# Machine-learning estimates (not simulated directly)

- orthorhombic CdTl₂Br₂Cl₂ in Ama2: ML-HSE06 hybrid DFT predicted band gap E_g 3.8 eV
- monolayer antimonene on Ru(10-11): ML-r2SCAN+rVV10 unrelaxed work of adhesion 2.8 J/m2
- P4/mbm Ta3B2(100) on C2/c Y2SiO5(10-1): ML-r2SCAN+rVV10 with HSE06 band edges (remark: this method failed a lab check) Schottky barrier height for electrons 1.7 eV
- ZrTe₃ (101̄) on Ba₃W₂O₉ (112̄3): ML-r2SCAN+rVV10 with HSE06 band edges (remark: this method failed a lab check) Schottky barrier height for electrons 1.5 eV
- hexagonal Al₃Cd₂Ag₄ in P6₃/mmc: ML-r2SCAN meta-GGA shear elastic modulus 35 GPa
- orthorhombic InLuZnSe₃ in Cmcm: ML-r2SCAN+rVV10 E_f -1.2 eV per atom
- SnSe monolayer/CoSi₂ (111) interface: ML-r2SCAN+rVV10 with HSE06 band edges (remark: this method failed a lab check) Schottky barrier height for electrons 1.0 eV
- rhombohedral PbAg₃K₃Br₈ in R3̄m: ML-r2SCAN+rVV10 predicted band gap E_g 2.9 eV
- MgVO2 in P21/c, (10-1) surface, from the bulk band edges: ML-HSE06 hybrid DFT ionization potential (IP) 2.7 eV
- monoclinic C₇H₅Br₂O₂Re in P2₁/m: ML-r2SCAN+rVV10 effective mass (holes) 8 m0
- tetragonal Sn₃Ni₂InCa₂ in P4/mbm: ML-r2SCAN meta-GGA room-temperature resistivity 23 μΩ cm
- hexagonal hafnium metal (Hf) in P6₃/mmc, Ru in dilute solid solution: ML-r2SCAN meta-GGA ΔH_sol (elemental solute reference) 0.5 eV
- triclinic C₄₀H₃₄B₄ in P1̄: ML-r2SCAN+rVV10 effective mass (holes) 6 m0
- tetragonal WPbLiF₈ in I4̄: ML-r2SCAN+U bulk modulus 34 GPa
- CaY2Ru6 in P42nm: ML-r2SCAN meta-GGA shear elastic modulus 43 GPa
- cubic IrMo₃Ta₄(111) in Im3̄m: ML-r2SCAN meta-GGA surface formation energy 3.2 J/m2